# Approximate values from a learned model

hexagonal Cl3 Co1 Rb1 (space group P6$_{3}$/mmc)
functional: ML-r²SCAN+U+rVV10 shifted to the HSE06 gap
threshold energy for direct absorption of 1 per micrometer: 4.45 eV

Na3GdSc2S6 (space group P-1)
functional: ML-r²SCAN+rVV10 shifted to the HSE06 gap
threshold energy for direct absorption of 10 per micrometer: 3.68 eV